These calculated values have been blurred a little, so none is exact

rhombohedral LaAlO3 in R-3c, vacancy on the Al site next to an O vacancy
functional: approximate HSE06
remark: the host may rearrange around v_Al–v_O(+1); the host may rearrange around v_Al(-1)
binding energy for v_Al(-1) + v_O(+2) → v_Al–v_O(+1): 2.14 eV

YOF, interstitial Hf atoms [+4], rhombohedral
functional: approximate HSE06
remark: r2SCAN's barrier changed by +0.34 eV from the smaller supercell to the larger, so it may not be converged in the cell's size; In r2SCAN the search met a form with two or more host atoms on other elements' sites, 3.1 eV under the path's top; The lowest form's or the saddle's largest moves, in the smaller cell and then in HSE06, add up to over 0.8 Å, so HSE06's value is less sure
diffusion barrier (within the (0 0 1) plane): 4.19 eV

monoclinic ZrO2, nearest-neighbor pair of F on the O site and C replacing an O atom
functional: approximate HSE06
remark: C_O–F_O(+7) may not be converged; C_O(+6) may not be converged
pair binding energy at total charge +7: -1.08 eV

4H-SiC, complex of Si-site vanadium and interstitial C
functional: approximate DFT-HSE06
E(0/-) - E$_{VBM}$: 2.33 eV